Surrogate-model predictions

tetragonal TaP (103) with a tetragonal TaAs (101) overlayer was studied in ML-predicted r²SCAN+rVV10, where its ideal work of separation equals 2.2 J/m².
F-43m InSb(110) on I-42m Cu2CdSnTe4(101) was studied in ML-predicted r²SCAN+rVV10, where its ideal work of separation equals 0.7 J/m².
Within ML-predicted r²SCAN+rVV10, A15 Cr3Si (111) with a hexagonal Mo2GaC (0001) overlayer is found to have an ideal work of separation of 5.7 J/m².
tetragonal Sr4P2O (001) with a hexagonal AlB2 (0001) overlayer was studied in ML-predicted r²SCAN+rVV10 (remark: this method failed a lab check: work of separation), where its ideal work of separation equals 1.4 J/m².
Within ML-predicted r²SCAN+rVV10, P63/mmc AuSn(0001) on Pnma TiB(001) is found to have an ideal work of separation of 3.1 J/m².
Within ML-predicted r²SCAN+rVV10, hexagonal BaAgP (10-10) with a L10 NbIr (110) overlayer (remark: this method failed a lab check: work of separation) is found to have an ideal work of separation of 2.1 J/m².
Within ML-predicted r²SCAN+rVV10, rhombohedral Ni3Se2 (10-11) with a cubic Fe3O4 (100) overlayer is found to have an ideal work of separation of 1.3 J/m².
Within ML-predicted r²SCAN+rVV10, CuAu (101) on top of BaO-terminated BaZrO3 (001) (remark: this method failed a lab check: a work of adhesion's change between two substrates) is found to have an ideal work of separation of 0.8 J/m².
P63/mmc GaS(0001) on P-3m1 ThCu2P2(0001) was studied in ML-predicted r²SCAN+rVV10, where its ideal work of separation equals 0.4 J/m².
Within ML-predicted r²SCAN+rVV10, tetragonal Ga2Te5 (121) with a rhombohedral PdCoO2 (01-12) overlayer (remark: this method failed a lab check: work of separation) is found to have an ideal work of separation of 0.9 J/m².
Im-3m V(100) on C2/m Ga2O3(100) was studied in ML-predicted r²SCAN+rVV10 (remark: this method failed a lab check: work of separation), where its ideal work of separation equals 2.7 J/m².
AlB2-type YSi2 (10-10) with a hexagonal TaS2 (0001) overlayer was studied in ML-predicted r²SCAN+rVV10, where its ideal work of separation equals 0.7 J/m².
Within ML-predicted r²SCAN+rVV10, monoclinic ZnV2O6 (001) with a fcc Th (100) overlayer (remark: this method failed a lab check: work of separation) is found to have an ideal work of separation of 3.3 J/m².
Ca(111) on CaSnO3(001) (orthorhombic perovskite structure) was studied in ML-predicted r²SCAN+rVV10 (remark: this method failed a lab check: a work of adhesion's change between two substrates), where its ideal work of separation equals 3.2 J/m².
cubic LaSe (100) with a cubic VH2 (110) overlayer was studied in ML-predicted r²SCAN+rVV10, where its ideal work of separation equals 1.8 J/m².
Sr (001) on top of rutile-structured GeO2 (101) was studied in ML-predicted r²SCAN+rVV10 (remark: this method failed a lab check: a work of adhesion's change between two substrates), where its ideal work of separation equals 3.3 J/m².
Zr (0001) on top of Pb-terminated PbTiO3 (100) was studied in ML-predicted r²SCAN+rVV10 (remark: this method failed a lab check: a work of adhesion's change between two substrates), where its ideal work of separation equals 1.9 J/m².
Within ML-predicted r²SCAN+rVV10, P63/mmc TaS2(0001) on Pm-3m ScPd3(111) is found to have an ideal work of separation of 2.1 J/m².
hexagonal WB2 (10-12) with a tetragonal TiAlN2 (001) [rock salt (100)] overlayer was studied in ML-predicted r²SCAN+rVV10, where its ideal work of separation equals 3.5 J/m².
trigonal TiTe2 (0001) with a cubic LaH2 (111) overlayer was studied in ML-predicted r²SCAN+rVV10, where its ideal work of separation equals 1.3 J/m².
Within ML-predicted r²SCAN+rVV10, cubic BaMoO3 (100) with a trigonal ZrTe2 (0001) overlayer is found to have an ideal work of separation of 1 J/m².
Within ML-predicted r²SCAN+rVV10, tetragonal SnO2 (100) with an orthorhombic AlTaO4 (010) overlayer is found to have an ideal work of separation of 1 J/m².
Within ML-predicted r²SCAN+rVV10, cubic ZrO2 (110) with a cubic SnTe (110) overlayer is found to have an ideal work of separation of 0.7 J/m².
Within ML-predicted r²SCAN+rVV10, tetragonal BaHI (001) with a cubic ThN (100) overlayer (remark: this method failed a lab check: work of separation) is found to have an ideal work of separation of 0.4 J/m².